Estimates, from a fitted model

SbPt3, ML-estimated electron work function: 5.5 eV (RT)